Li2HgCl4 (space group #74) by ML-r2SCAN meta-GGA => electron mass parallel to the c-axis 0.62 m0
Ti3CrC (space group #123) by ML-r2SCAN meta-GGA => total density of states (TDOS) at EF 0.65 per eV per atom